Output of a DFT surrogate for materials that may not exist.

| crystal | space group | theory | result |
|---|---|---|---|
| La4Y5Sc5Al6 | P-4m2, No. 115 | ML-r²SCAN | free-carrier plasma frequency 1.80 eV |
| Y2Hf3Zr3Pd2Au | I4/mmm, No. 139 | ML-r²SCAN | free-carrier plasma frequency 3.22 eV |
| Ti24VCu6Bi2Sb2 | F-43m, No. 216 | ML-r²SCAN | free-carrier plasma frequency 1.21 eV |
| Rb8AlB3N4 | Cmmm | ML-r2SCAN, from the Fermi surface | mean plasma frequency 1.78 eV |